Machine-learning estimates, not calculations

| Compound | Theory | Remark | Work of separation [J/m2] |
|---|---|---|---|
| GaPO₄(101̄0) with an Ir(111) overlayer | ML-r2SCAN+rVV10 | this method failed a lab check: work of separation | 0.83 |
| Ga(010)/VSi₂(0001) (C40 structure) interface | ML-r2SCAN+rVV10 | this method has passed no lab check, and failed one on pairs that react | 2.27 |
| Ir₃Ge₇(100) with a NbIr₃(100) overlayer | ML-r2SCAN+rVV10 | - | 4.02 |
| I41md NbAs(101) on Pm-3m CsAu(110) | ML-r2SCAN+rVV10 | this method failed a lab check: work of separation | 1.07 |